Estimated by a model fitted to DFT

silicon, Au on Si's site next to I on Si's site by ML-predicted HSE06 => pair binding energy (Au_Si(-1) + I_Si(+1) → Au_Si–I_Si(0)) 2.14 eV
4H-SiC, Ba(i) in the +2 charge state by ML-HSE06 => energy barrier for diffusion (excluding formation) 1.92 eV
Hf0.5Zr0.5O2 in hafnia's polar orthorhombic form, with Hf and Zr in alternate (001) planes, N at an O site beside a Fe atom occupying a Zr site by ML-predicted HSE06 => binding energy in the neutral charge state 1.58 eV
low quartz (SiO2), complex of Ba replacing a Si atom and N replacing an O atom by ML-predicted HSE06 => binding energy for Ba_Si(-1) + N_O(0) → Ba_Si–N_O(-1) 2.17 eV
theta-Al2O3, Ga replacing an Al atom next to a Lu atom occupying an Al site by surrogate HSE06 => binding energy for all-neutral constituents 0 eV
MgO, Cu_i(+2), rock-salt by estimated r2SCAN => activation energy for migration 0.78 eV
zinc-blende ZnSe, vacancy-mediated Ta_Zn (V_Zn partner) [+1] by ML-r2SCAN => migration barrier 1.71 eV
ZnO (P63mc), Te migration by the vacancy mechanism, wurtzite, on O's site, paired with a vacancy of O, charge 0 by ML-predicted HSE06 => activation energy for migration 3.1 eV
beta-Ga2O3 (C2/m), single Ca atom replacing Ga with the W-on-Ga substitution as its nearest neighbour by ML-predicted HSE06 => pair binding energy at total charge +2 1.33 eV
monoclinic HfO2 (P21/c), Ta on the Hf site next to interstitial Cr by surrogate HSE06 => complex binding energy for total charge 0 0.56 eV
wurtzite GaN (P63mc), S in place of one N atom next to a Ga vacancy by ML-estimated HSE06 => fixed-charge binding energy (q = +1) 1.83 eV
rutile TiO2 (P42/mnm), Hf_Ti-Sb_Ti complex by ML-estimated HSE06 => complex binding energy with E_F at the host's own trapped hole's level -0.07 eV
La2O3 (P-3m1), interstitially diffusing As carrying total charge +1, hexagonal by ML-predicted HSE06 => long-range migration barrier 1.02 eV
GaSb, interstitial Zr with charge +2, zinc-blende by ML-HSE06 => rate-limiting migration barrier 1.67 eV
InGaAs2 (P-4m2), Mo migration by the interstitial mechanism, ordered zinc-blende, charge +3 by ML-estimated HSE06 => migration barrier 1.35 eV
β-Si3N4 (P63/m), empty N lattice site paired with a single Lu atom replacing Si at nearest-neighbour distance by estimated HSE06 => energy released by the reaction Lu_Si(-1) + v_N(0) → Lu_Si–v_N(-1) 2.14 eV